Compound; Symmetry; System; Functional; Remark; Result
CuSCN; R3m; hydrogen in an interstitial position (H_i); ML-hybrid DFT (HSE06); further charges may be stable; charge-state transition level (0/1-) referenced to the VBM 1.0 eV
NiCa2Si3O9; P-1; lanthanum atom occupying a calcium lattice site (La_Ca); ML-r2SCAN with HSE06 band edges; further charges may be stable; charge-state transition level (0/1-) referenced to the VBM 5.2 eV
AlP; P63mc; carbon atom occupying a phosphorus lattice site (C_P); ML-hybrid DFT (HSE06); further charges may be stable; charge-state transition level (0/1-) referenced to the VBM 0.1 eV
SrRhSi2; P21/m; -; ML-DFT (r2SCAN); -; room-temperature resistivity 36 μΩ cm
TeAl2Ge2As2; R-3m; -; ML-hybrid DFT (HSE06); -; predicted bandgap 0.7 eV
Sr2EuSbO6(010) surface; Cmc21; from the bulk band edges; ML-DFT (r2SCAN); -; ionization potential 4.7 eV
a-Si31.1Ba8.8O38.5N21.6; -; -; ML-DFT (r2SCAN); a learned potential made the glass; static k value 9
In0.25Ga0.75As0.4375P0.5625/AlAs0.1875P0.8125 on GaAs(001); -; -; ML-HSE06 + SOC; this method failed a lab check; valence band offset (first layer relative to the second layer) 0.6 eV
amorphous Zn79Sn16Ga5 oxide; -; -; ML-r2SCAN+rVV10; a learned potential made the glass; mass density 5.8 g/cc
Pd2ZnAl3; P4/mmm; -; ML-DFT (r2SCAN); -; intraband plasma frequency 6.4 eV
MgP2O6(010) surface; P21/c; from the bulk band edges; ML-hybrid DFT (HSE06); -; ionization potential 11.0 eV
hexagonal YGa2(0001) contact to monoclinic vanadium pentoxide (001); -; -; ML-r2SCAN+rVV10 with HSE06 band edges; this method failed a lab check; barrier height ΦBn 0.2 eV
tetragonal titanium trialuminide (001) contact to orthorhombic Ba3GeO(010); -; -; ML-r2SCAN+rVV10 with HSE06 band edges; this method failed a lab check; barrier height ΦBn 0.6 eV
amorphous Y0.6Zr0.4O1.7 on Ge; -; -; ML-r2SCAN with hybrid band edges; "a learned potential made the glass; this method failed a lab check"; conduction band offset (insulator relative to the semiconductor) 2.5 eV
a-Si-Ga-W-O (cation ratio Si:Ga:W = 52:26:22); -; -; ML-r2SCAN with HSE06's shift; "a learned potential made the glass; this method failed a lab check"; predicted optical gap E_opt from Tauc extrapolation 4.6 eV
rhombohedral KDyS2(10-14) on a cubic lanthanum zirconate (110) substrate; -; -; ML-r2SCAN+rVV10; this method failed a lab check; work of separation (WoS) 0.8 J m⁻²
Cu2HgSnTe2S2; Fmm2; neutral copper-site vacancy (V_Cu), copper chemical potential at its upper limit; ML-DFT (r2SCAN); -; formation enthalpy 0.3 eV
LaCr3Si2(11-21) surface; P6/mmm; -; ML-DFT (r2SCAN); -; E_surf 1.4 J m⁻²
BaP2O6; P-31m; phosphorus-site vacancy (V_P); ML-hybrid DFT (HSE06); further charges may be stable; charge-state transition level (0/1-) referenced to the VBM 2.3 eV
a-Zr-Sc-Y-O (cation ratio Zr:Sc:Y = 69:17:14); -; -; ML-DFT (r2SCAN); a learned potential made the glass; static k value 23
a-In-Hf-Sn-Ga-O (cation ratio In:Hf:Sn:Ga = 27:27:26:20); -; -; ML-r2SCAN+rVV10; a learned potential made the glass; per-atom formation energy -2.4 eV atom⁻¹
GdMgN; P-62m; neutral gadolinium-site vacancy (V_Gd), gadolinium chemical potential at its upper limit; ML-DFT (r2SCAN); -; formation enthalpy 3.1 eV
monolayer molybdenum diselenide/iridium(110) interface; -; -; ML-r2SCAN+rVV10; -; Wad (unrelaxed) 1.6 J m⁻²
SbAsO3; P21/c; tin atom occupying an antimony lattice site (Sn_Sb); ML-r2SCAN+rVV10 with HSE06 band edges; further charges may be stable; charge-state transition level (0/1-) referenced to the VBM 1.7 eV